Surrogate-model predictions

With ML-HSE06, we obtain for substitutional Be on the B site next to Sr at a site normally held by B in bulk hexagonal BN a binding energy of the neutral pair of 2.54 eV.
Calculations on Te on the O sublattice and one O atom in an interstitial position on neighbouring sites in β-Ga2O3 (C2/m) with ML-predicted HSE06 yield a binding energy of the complex formed via Te_O(0) + O_i(-2) → Te_O–O_i(-2) of 0.72 eV.
With surrogate r2SCAN, we obtain for the Si_As-V_As pair with charge +2 in GaAs (zinc-blende) a migration barrier of 2.22 eV.
With estimated HSE06, we obtain for the Al_Si-In_Si pair in beta-Si3N4 (P63/m) a neutral complex dissociation energy of 0.37 eV.
Calculations on a complex of Mn replacing a Zr atom and substitutional Te on the O sublattice in monoclinic ZrO2 with ML-HSE06 (remark: shallow levels aren't counted) yield an energy of the -1/-2 transition above the valence band top of 3.22 eV.
With estimated HSE06, we obtain for Ge on Si's site next to Pd on C's site in 4H-SiC a fixed-charge binding energy (q = +1) of 0.15 eV.
Calculations on Lu occupying one Al site paired with one O atom in place of a host Al atom at nearest-neighbour distance in θ-Al2O3 with ML-estimated HSE06 yield a binding energy of the pair in charge state -2 of 1 eV.
With surrogate HSE06, we obtain for Ta at a Ge site beside Sb on the Ge site in germanium a binding energy when E_F lies at mid-gap of -0.26 eV.